Estimates for ideal, clean interfaces

tetragonal CuAl2 (101) on a rhombohedral HgIn (01-12) substrate
functional: ML-predicted r2SCAN+rVV10
interfacial work of separation: 1.47 J m⁻²

P6/mmm YCu5(11-21) on P63/mmc C(0001)
functional: ML-predicted r2SCAN+rVV10
interfacial work of separation: 0.78 J m⁻²